Estimates for ideal, clean interfaces

With ML-predicted r2SCAN+rVV10, we obtain for Cd(10$\bar{1}$1) grown on Ca(100) an interfacial work of separation of 1.62 J m-2.

With ML-predicted r2SCAN+rVV10, we obtain for NiAs(10$\bar{1}$0) grown on BaCeO$_{3}$(001) (remark: this method failed a lab check: work of separation) an interfacial work of separation of 0.89 J m-2.

Calculations on P63/mcm Mn5Ge3(10-10) on Pm-3n Nb3Pt(110) with ML-predicted r2SCAN+rVV10 yield an interfacial work of separation of 4.07 J m-2.

With ML-predicted r2SCAN+rVV10, we obtain for Pt$_{3}$Sn(111) on Nb$_{2}$O$_{5}$(110) (B-type pentoxide type) (remark: this method failed a lab check: a work of adhesion's change between two substrates) an interfacial work of separation of 0.95 J m-2.